- uranium boron carbide in I4_1/amd: ML-r²SCAN, quasi-harmonic to first order mean linear thermal expansion coefficient at room temperature from r2SCAN 5.9 ppm/K